Surrogate-model predictions

beta-SiC, first-neighbour pair formed by the Li_i defect and one C atom in place of a host Si atom by ML-HSE06 -> binding energy (attraction positive) for C_Si(0) + Li_i(+1) → C_Si–Li_i(+1) 0.37 eV
HfO2 (Pca21), nearest-neighbor pair of a Ta atom occupying a Hf site and Lu replacing a Hf atom by ML-HSE06 -> binding energy for Lu_Hf(-1) + Ta_Hf(-3) → Lu_Hf–Ta_Hf(-4) -0.24 eV